Estimates, from a fitted model

For each compound: ML-estimated bulk modulus B [GPa]; ML-estimated Debye temperature [K]
MoNiCa$_{2}$O$_{6}$ = 150 510
Ag$_{0.06}$Ir$_{0.94}$O$_{2}$ = 280 400
Ba0.92Ni4Sb6.62Sn5.38 (Im-3) = 90 270
BaRhTeO6 = 90 320
Ir$_{2}$Se$_{3}$ (Pccn, #56) = 130 280
Sr$_{2}$Ba$_{3}$Si$_{2}$N$_{6}$ = 78 300
Mg$_{3}$CaGeP$_{4}$ = 57 400
Zn$_{0.85}$Co$_{2.15}$O$_{4}$ = 230 550